Estimates, from a fitted model

Columns: ML-estimated static dielectric constant; ML-estimated melting point [kelvins]
SrHfMoO6 (P312): 20 1900
Ba2NiSn2O7: 14 2000
V2ZnF12 (C2): 5.8 480
AlZnSiHO5: 7.5 1500
Ga0.99Fe0.01HO2: 12 1300
K2Ca2Se3O12: 7.3 1100
GaSi7Ag2HO17: 6.3 1200
Ba4Ta2TeO12: 21 2000